Estimates for ideal, clean interfaces

lanthanum (111) [Fm-3m] on HoHg (111) [Pm-3m] / ML-predicted r2SCAN+rVV10 / work of interfacial separation 2.09 J/m2
Mo3Al2C (100) [P4132] on Nb3Al2C (100) [P4132] / ML-predicted r2SCAN+rVV10 / work of interfacial separation 4.9 J/m2
yttrium fluorosulfide (10-10) [P63/mmc] on magnesium oxide (100) [Fm-3m] / ML-predicted r2SCAN+rVV10 / work of interfacial separation 0.51 J/m2
Pd3Sn (110) [Pm-3m] on Ca3VN3 (001) [Cmcm] / ML-predicted r2SCAN+rVV10 (remark: this method failed a lab check: work of separation) / work of interfacial separation 2.24 J/m2
sodium (110) [Im-3m] on copper gallium diselenide (101) [I-42d] / ML-predicted r2SCAN+rVV10 (remark: this method failed a lab check: work of separation) / work of interfacial separation 1.17 J/m2
V2GaC (0001) [P63/mmc] on potassium (100) [Im-3m] / ML-predicted r2SCAN+rVV10 / work of interfacial separation 0.89 J/m2
titanium (10-10) [P63/mmc] on thulium oxysulfide (01-11) [P-3m1] / ML-predicted r2SCAN+rVV10 (remark: this method failed a lab check: work of separation) / work of interfacial separation 2.61 J/m2
ruthenium aluminide (100) [Pm-3m] on gallium nitride (10-10) [P63mc] / ML-predicted r2SCAN+rVV10 (remark: this method failed a lab check: work of separation) / work of interfacial separation 3.04 J/m2
Fm-3m Rh(100) on P4/nmm LaCuOS(101) / ML-predicted r2SCAN+rVV10 (remark: this method failed a lab check: work of separation) / work of interfacial separation 2.08 J/m2
gold (111) [Fm-3m] on Ag3Sn (100) [Pmmn] / ML-predicted r2SCAN+rVV10 / work of interfacial separation 2.32 J/m2
Im-3m W(100) on P21/c Ag2SiS3(001) / ML-predicted r2SCAN+rVV10 (remark: this method failed a lab check: work of separation) / work of interfacial separation 2.43 J/m2
aluminum fluoride (10-11) [R-3c] on BaMg2Bi2 (0001) [P-3m1] / ML-predicted r2SCAN+rVV10 / work of interfacial separation 1.05 J/m2
FeCo (110) [Pm-3m] on hafnium (10-11) [P63/mmc] / ML-predicted r2SCAN+rVV10 / work of interfacial separation 4.53 J/m2
P6/mmm NbAu2(11-20) on Pnma Sb2Se3(100) / ML-predicted r2SCAN+rVV10 (remark: this method failed a lab check: work of separation) / work of interfacial separation 1.68 J/m2
Nb3Si2 (100) [P4/mbm] on LaRh (111) [Cmcm] / ML-predicted r2SCAN+rVV10 / work of interfacial separation 2.98 J/m2
platinum digermanide (010) [Pnnm] on ScAl3N4 (010) [Cm] [wurtzite (11-20)] / ML-predicted r2SCAN+rVV10 (remark: this method failed a lab check: work of separation) / work of interfacial separation 1.7 J/m2